Estimates, from a fitted model

Columns: ML-estimated energy gap [eV]; ML-estimated temperature of fusion [K]; ML-estimated dielectric constant; ML-estimated bulk modulus B [GPa]; ML-estimated formation enthalpy [eV per atom]
SrBiH10Se3O5, 2.30, 640, 10.8, 25, -0.98
GaP0.1Sb0.9, 0.75, 970, 15.7, 60, -0.24
CoP2O4, 3.66, 1000, 6.7, 56, -1.90
Ag2CdGeSe4, 1.42, 1100, 10.5, 49, -0.35
Cs3Bi1.38Sb0.62Br9 (space group P-3m1), 2.45, 940, 12.7, 13, -1.33
Al2Nd6S14Si (space group P3), 2.72, 1600, 16.0, 67, -1.96
Sr2.94Eu0.06Al2O6, 5.51, 2000, 12.4, 130, -3.35
HfH5C5Br3, 3.23, 590, 5.2, 10, -0.32